Neural-network predictions for materials that may not exist (not simulated directly):

When orthorhombic CsKLiI$_3$ (space group Cmcm) is calculated with ML-HSE06 hybrid DFT, the predicted bandgap energy is 4.88 eV.

We ran ML-HSE06 hybrid DFT on monoclinic SrY$_2$NpO$_6$ (space group Cc) and found that its predicted bandgap energy is 3.65 eV.

When Sr3BeBr8 (space group C222) is calculated with ML-HSE06 hybrid DFT, the predicted bandgap energy is 5.52 eV.

We ran ML-G0W0 with spin-orbit coupling on Cd3BeSe4 (space group I-42m) and found that its predicted bandgap energy is 2.27 eV.

When RbWO(P2O7) (space group P21/c) is calculated with ML-HSE06 hybrid DFT, the predicted bandgap energy is 2.78 eV.

We ran ML-HSE06 hybrid DFT on monoclinic Hf$_7$TeO$_{16}$ (space group Pc) and found that its predicted bandgap energy is 4.34 eV.

When tetragonal Zn$_{32}$Cu$_2$SnPtS$_{34}$ (space group I$\bar{4}$2m) is calculated with ML-GW (G₀W₀@r2SCAN), the predicted bandgap energy is 1.12 eV.

We ran ML-HSE06 hybrid DFT on cubic Ca$_3$MoO$_6$ (space group Ia$\bar{3}$) and found that its predicted bandgap energy is 3.92 eV.

When triclinic HfTaNbIn$_2$SiO$_{12}$ (space group P$\bar{1}$) is calculated with ML-HSE06 hybrid DFT, the predicted bandgap energy is 4.41 eV.

We ran ML-HSE06 hybrid DFT on tetragonal NaSrNi$_2$F$_8$ (space group I$\bar{4}$) and found that its predicted bandgap energy is 1.85 eV.

We ran ML-HSE06 hybrid DFT on monoclinic NaBaB$_5$O$_9$ (space group P2$_1$/c) and found that its predicted bandgap energy is 6.99 eV.

When orthorhombic ClF$_5$ (chlorine pentafluoride) (space group Cmc2$_1$) is calculated with ML-HSE06 hybrid DFT, the predicted bandgap energy is 5.34 eV.

When monoclinic Ba$_2$ZnGeN (space group P2$_1$/m) is calculated with ML-HSE06 hybrid DFT, the predicted bandgap energy is 0.00 eV.

We ran ML-HSE06 hybrid DFT on rhombohedral Ba$_3$W$_2$O$_9$ (space group R$\bar{3}$m) and found that its predicted bandgap energy is 4.68 eV.

When orthorhombic Ca$_3$SmEuN$_3$Cl$_2$ (space group Pna2$_1$) is calculated with ML-HSE06 hybrid DFT (remark: 4f levels left out), the predicted bandgap energy is 1.51 eV.

When K2LiRhF6 (space group Fm-3m) is calculated with ML-HSE06 hybrid DFT, the predicted bandgap energy is 4.42 eV.